Estimates, from a fitted model

ML-estimated melting point T_m [kelvins]:
Ag$_2$CsBr$_3$ is 623
LaPF$_8$ is 625
chromium diarsenide is 1324
SnF3I is 623
Pd$_7$V is 1519
NdLi$_3$Br$_6$ is 796
Ir$_8$Ru is 2533
Li2VAgO4 is 1084
TeFe2 is 1205
MgEr$_2$ is 1216
KCu is 586
Ga$_{17}$Nb$_2$ is 735
InCuP$_2$O$_6$ (P2/c, monoclinic) is 1145
Bi$_2$Ti is 1079
RbGdAs2Se6 is 897
IO is 456
MoCs$_2$P$_2$Se$_6$ is 870
F is 78.0
Bi$_2$Cr$_3$Te$_{12}$ is 962
AuRu$_2$Er$_6$ is 1360
SrCo3F8 is 1271
La3Ga13Ir4 is 1445
Os$_2$Ca is 2178
LiAl5In4O14 is 1936
K3EuF6 is 1229
RbCl$_{0.2}$Br$_{0.8}$ is 947
Rb$_2$Cs is 329
RhKI$_4$ (P2$_1$/c, monoclinic) is 685
Mg2ZrO4 is 2327
As$_{0.95}$Se$_{0.3}$S$_{0.7}$ is 577
Tl$_4$SeCl$_4$ is 547
GeI$_3$ is 371